Formula & Symmetry & Method & Zero-frequency electronic refractive index \\
\hline
W2H8LuTiNS4 & #4 & ML-r2SCAN shifted to the HSE06 gap + spin-orbit coupling & 2.73 \\